ML-r2SCAN+rVV10 gives monoclinic Tl8Ga6Hg3B8Pb3O30 (P21/m, #11) a predicted band gap of 1.9 eV.

ML-r2SCAN+rVV10 predicts that orthorhombic Sr6SbS4 (Cmcm, #63) has a predicted band gap of 0.0 eV.

ML-r²SCAN predicts that trigonal Sr3MgTc2N6 (P-3m1, #164) has a predicted band gap of 1.3 eV.

ML-r2SCAN+rVV10 predicts that orthorhombic NiBe4Te2S3 (Cmc21, #36) has a predicted band gap of 0.6 eV.

ML-r²SCAN predicts that tetragonal HfCoAs2 (P4/nmm, #129) has a predicted band gap of 0.0 eV.

ML-r²SCAN gives tetragonal ScZrRhAu (P4mm, #99) a predicted band gap of 0.0 eV.

ML-r²SCAN gives triclinic Li2CdSnTeS3 (P-1, #2) a predicted band gap of 1.9 eV.

ML-r2SCAN0 predicts that orthorhombic Sr23PdZr4O32 (Cmmm, #65) has a predicted band gap of 4.2 eV.

ML-r2SCAN+rVV10 gives triclinic MnH3C7O3 (P-1, #2) a predicted band gap of 2.9 eV.

ML-r2SCAN+rVV10 gives orthorhombic Ba2HgP2 (Cmc21, #36) a predicted band gap of 0.6 eV.

ML-r2SCAN+rVV10 predicts that orthorhombic RbKZnNH (Cmc21, #36) has a predicted band gap of 1.3 eV.

ML-r2SCAN+rVV10 gives monoclinic Au2HfS3 (C2/m, #12) a predicted band gap of 0.8 eV.